Estimates for ideal, clean interfaces

ML-r2SCAN+rVV10 predicts that rhombohedral Ni3S2(01-12) with a W(110) [Im-3m] overlayer has a W_sep of 3.76 J/m².